| crystal | symmetry | system | functional | defect formation energy E_form of a closely spaced antisite pair [eV] |
|---|---|---|---|---|
| Al2Pd2La | P4/nmm | Al/Pd site exchange, charge: 0 | ML-DFT-r2SCAN | 0.67 |
| ZFO (ZnFe2O4) | I41/amd | Fe/Zn site exchange, charge: 0 | ML-r2SCAN+U | 0.58 |
| AcW4Mo2N9 | Amm2 | Mo and Ac on each other's sites, charge: 0 | ML-DFT-r2SCAN | 7.15 |
| Te4GaGeC2 | P-6m2 | Ga/Ge site exchange, charge: 0 | ML-DFT-r2SCAN | 0.29 |
| Al8Cu4Hf | I4/mmm | Al/Cu site exchange, charge: 0 | ML-DFT-r2SCAN | 0.44 |
| Cr3Ge3Pb5S3O7 | Fdd2 | Cr/Ge site exchange, charge: 0 | ML-r2SCAN+U | 2.13 |
| Al7ScN8 | Cm | Al/Sc site exchange, charge: 0 | ML-DFT-r2SCAN | -0.69 |
| NbSb5Ti4 | P4/mmm | Nb/Sb site exchange, charge: 0 | ML-DFT-r2SCAN | 2.53 |
| AlYLi2S4 | I-42m | Al/Y site exchange, charge: 0 | ML-DFT-r2SCAN | 2.38 |
| CuYOSe | P4/nmm | Cu/Y site exchange, charge: 0 | ML-DFT-r2SCAN | 5.32 |
| NbSb | Cmcm | Nb/Sb site exchange, charge: 0 | ML-DFT-r2SCAN | 4.08 |
| PtRhYCa | F-43m | Ca/Y site exchange, charge: 0 | ML-DFT-r2SCAN | -0.08 |
| Zn2K2RbF7 | I4/mmm | Rb/K site exchange, charge: 0 | ML-DFT-r2SCAN | 0.12 |
| Cu2RuO3 | C2/m | Cu and Ru on each other's sites, charge: 0 | ML-DFT-r2SCAN | 1.43 |
| CaAlON | Pmc21 | Al and Ca on each other's sites, charge: 0 | ML-DFT-r2SCAN | 3.25 |
| GaBiTeSe6 | P312 | Ga/Te site exchange, charge: 0 | ML-DFT-r2SCAN | 0.70 |